Machine-learning estimates, not calculations

We ran estimated HSE06 on an interstitial Fe atom and one Si atom in place of a host Hf atom on neighbouring sites in baddeleyite-type HfO2 and found that its binding energy of the neutral pair is 1.25 eV.